A machine-learned model estimated all of the following values to approximate the stated functional; they are not calculations or measurements. Some random noise has been added.

For the interfacial work of separation for In(101)/Al-ended aluminium diboride-type AlB2(0001) with F at 1/4 monolayer coverage between film and substrate (remark: this method has passed no lab check, and failed one on pairs that react), the estimated r2SCAN+rVV10 value is about 0.62 J/m².
When HfN(110) (rock salt structure) covered first with 1/3 ML of S and then with W(110) (remark: this method has passed no lab check, and failed one on pairs that react) is treated with estimated r2SCAN+rVV10, the relaxed separation work is 2.4 J/m2.
Estimated relaxed work of separation for Ag(111) on ε-TaN-type TaN(10-11) with S at a coverage of 0.55 ML between them (remark: this method has passed no lab check, and failed one on pairs that react) (estimated r2SCAN+rVV10): 0.9 J/m².
For an interface holding 3.5 atoms of O per square nanometre between Sn(100) and δ-MoN-type MoN(0001) (remark: this method has passed no lab check, and failed one on pairs that react), the relaxed adhesion energy (work per area to split the interface, minimized over which surface keeps the impurity) expected from estimated r2SCAN+rVV10 is 1.3 J/m².
For TiN(001) deposited over B at an areal density of 8.6 nm^-2 on NiSi2(110) (fluorite structure) (remark: this method has passed no lab check, and failed one on pairs that react), the work of separation at the estimated r2SCAN+rVV10 level of theory is 2.60 J/m2.
This section concerns Ca(111) deposited over 9.5 S atoms per square nanometre on C-ended WC(0001) (tungsten carbide structure) (remark: not checked against measurements), whose work of separation (relaxed separated slabs minus the joined interface, per unit area, with the impurity on its preferred side) in estimated r2SCAN is about 0.2 J/m2.
Turning to an overlayer of Pt(001) on delafossite-type PtCoO2(01-12) with O at 7.2 atoms per nm² at the buried interface (remark: this method has passed no lab check, and failed one on pairs that react), the estimated r2SCAN+rVV10 relaxed work of separation (cost per unit area of detaching the film, with the impurity on the more favourable face) amounts to about 2.28 J/m².
